Surrogate-model predictions

| formula | case | theory | remark | result |
|---|---|---|---|---|
| diamond cubic Si | nearest-neighbor pair of Nb in place of one Si atom and Ge on the Si site | ML-predicted HSE06 | - | binding energy at E_F = the conduction band's bottom 0.05 eV |
| theta-Al2O3 | substitutional Se on the O site and one Ni atom in an interstitial position side by side | ML-HSE06 | shallow levels aren't counted | (+4/+3) level measured from the valence band maximum 0.08 eV |